Machine-learning estimates, not calculations

Within ML-estimated HSE06, a complex of Si at a site normally held by Zn and one Mn atom in an interstitial position at nearest-neighbour separation in cubic ZnSe (remark: shallow levels aren't counted) is found to have a transition level above valence band (+2/+1) of 1.3 eV.
A complex of Al at a Zn site and a C_i interstitial in wurtzite ZnO was studied in surrogate HSE06 (remark: shallow levels aren't counted), where its +2/+1 ionization level above the VBM equals 1.13 eV.
Vacancy-mediated Fe diffusion in GaAs in F-43m (zinc-blende, on Ga's site, paired with a vacancy of Ga, charge -1) was studied in estimated r2SCAN, where its activation energy for migration equals 2.13 eV.
Within ML-estimated HSE06, the nearest-neighbour configuration of the In-on-Zr substitution and Mg at a site normally held by Zr in Hf0.5Zr0.5O2 in hafnia's polar orthorhombic form, with Hf and Zr in alternate (001) planes is found to have a neutral binding energy of 1 eV.
Within ML-HSE06, a nearest-neighbor pair of the silicon vacancy and gallium substituting for silicon in 3C-SiC is found to have a binding energy of the 0 complex of 0.41 eV.
Within surrogate HSE06, the first-neighbour pair formed by one Li atom in an interstitial position and Nb at a site normally held by Si in beta-Si3N4 in P63/m is found to have an energy lowering upon pairing, Nb_Si(0) + Li_i(+1) → Nb_Si–Li_i(+1) of 0.38 eV.
Within ML-estimated HSE06, a complex of germanium substituting for zirconium and strontium replacing a zirconium atom in zircon (ZrSiO4) (remark: shallow levels aren't counted) is found to have a thermodynamic -2/-4 level above the valence band of 5.31 eV.
La on Ga's site next to O on N's site in wurtzite GaN was studied in ML-predicted HSE06, where its association energy for La_Ga(0) + O_N(+1) → La_Ga–O_N(+1) equals 0.56 eV.
Within ML-estimated HSE06, a single Na interstitial as a nearest neighbour of Si occupying one In site in bixbyite In2O3 is found to have an energy gain upon Si_In(+1) + Na_i(+1) → Si_In–Na_i(+2) of 0.08 eV.
Within ML-r2SCAN, substitutional Mo on the Si sublattice diffusing with a Si vacancy in orthorhombic NiSi is found to have a migration barrier of 1.86 eV.
Within ML-predicted HSE06, the first-neighbour pair formed by one Fe atom in an interstitial position and Be at a site normally held by Al in α-Al2O3 in R-3c (remark: shallow levels aren't counted) is found to have an energy of the +2/+1 transition above the valence band top of 2.17 eV.
Ti on C's site next to interstitial Be in diamond was studied in surrogate HSE06 (remark: shallow levels aren't counted), where its thermodynamic charge transition level (+1/0) from the valence band equals 3 eV.
Within ML-estimated HSE06, the first-neighbour pair formed by the Y_Hf substitutional defect and the Sn_Hf substitutional defect in ferroelectric orthorhombic HfO2 is found to have a E_B (neutral) of 0.16 eV.
A complex of interstitial vanadium and a silicon-for-indium substitution in monoclinic InGaZnO4 in P2/m, monoclinic (ordered alloy) was studied in ML-HSE06 hybrid DFT, where its binding energy of the complex (neutral pair from neutral constituents, positive = bound) equals 0.63 eV.
A single Y atom replacing Al paired with Si on the N sublattice at nearest-neighbour distance in wurtzite AlN was studied in ML-estimated HSE06, where its association energy for Si_N(-1) + Y_Al(0) → Si_N–Y_Al(-1) equals -0.04 eV.
Within ML-estimated HSE06, the first-neighbour pair formed by one F atom in place of a host O atom and an extra Ni atom between lattice sites in cubic Y2O3 in Ia-3 is found to have an association energy for F_O(+1) + Ni_i(+1) → F_O–Ni_i(+2) of -0.25 eV.
Within estimated HSE06, one Y atom in place of a host Ga atom with interstitial H as its nearest neighbour in β-Ga2O3 is found to have a binding energy (positive if they attract) (Fermi level at the conduction band's bottom) of 0.13 eV.
Within surrogate HSE06, Ga occupying one O site with Cd at a site normally held by Sc as its nearest neighbour in cubic Sc2O3 in Ia-3 (remark: shallow levels aren't counted) is found to have a location of ε(+2/0) above the valence band edge of 3.14 eV.
Substitutional Y on the Ca site with one Co atom in an interstitial position as its nearest neighbour in fluorite CaF2 was studied in ML-predicted HSE06, where its stabilization energy of the pair in Y_Ca(+1) + Co_i(0) → Y_Ca–Co_i(+1) equals 0.27 eV.
The C_B-Zr_B pair in h-BN in P63/mmc was studied in surrogate HSE06 (remark: shallow levels aren't counted), where its depth of the 0/-1 level below the CBM equals 1 eV.
Within surrogate HSE06, the nearest-neighbour configuration of the F_O substitutional defect and the Te_O substitutional defect in monoclinic ZrO2 (remark: shallow levels aren't counted) is found to have a +7/+5 level relative to the VBM of 0.55 eV.
Within estimated HSE06, a Be_In substitution next to S at a P site in zinc-blende InP is found to have a binding energy (positive if they attract) (Be_In(-1) + S_P(+1) → Be_In–S_P(0)) of 0.43 eV.
Within ML-estimated HSE06, an extra C atom between lattice sites and the Co interstitial side by side in silicon (remark: shallow levels aren't counted) is found to have a 0/-1 charge-state transition energy above the VBM of 0.87 eV.
B on Si's site next to Li on Si's site in α-quartz SiO2 in P3221 was studied in ML-predicted HSE06, where its pair binding energy (B_Si(-1) + Li_Si(-2) → B_Si–Li_Si(-3)) equals -0.74 eV.
Al at a site normally held by B in the first coordination shell of substitutional Nb on the B site in cubic BAs in F-43m was studied in ML-estimated HSE06 (remark: shallow levels aren't counted), where its transition level above valence band (+1/0) equals 1.1 eV.
Sb on La's site next to Ta on La's site in rhombohedral LaAlO3 was studied in ML-HSE06 (remark: shallow levels aren't counted), where its location of ε(-2/-3) above the valence band edge equals 5.26 eV.
H on interstitial sites carrying total charge -1 in TiO2 (anatase) was studied in surrogate r2SCAN, where its kinetic barrier to long-range diffusion equals 0.71 eV.
Within surrogate HSE06, a lithium atom at an interstitial site beside substitutional sulfur on the germanium sublattice in germanium is found to have a binding energy (positive if they attract) (Fermi level at the valence band's top) of -0.13 eV.
The nearest-neighbour pair of one Ta atom in place of a host Si atom and B occupying one Si site in zircon-type HfSiO4 was studied in ML-HSE06 (remark: shallow levels aren't counted), where its -1/-2 thermodynamic level (from VBM) equals 6.24 eV.
Within ML-estimated HSE06, Te on O's site next to interstitial N in B1 MgO is found to have a fixed-charge binding energy (q = +3) of 0.87 eV.
Diffusing Co interstitials carrying total charge 0 in orthorhombic YF3 was studied in surrogate r2SCAN, where its energy barrier for diffusion (excluding formation) equals 0.58 eV.
The first-neighbour pair formed by the K_i defect and F at a site normally held by Se in bulk 2H-WSe2 was studied in estimated HSE06, where its binding energy of the pair in charge state 0 equals 0.75 eV.